Estimates for ideal, clean interfaces

Q: What does estimated r2SCAN+rVV10 give for Pm-3m TiTc(110) on Pm-3m LaSn3(100)?
A: The separation work is 3 J/m^2.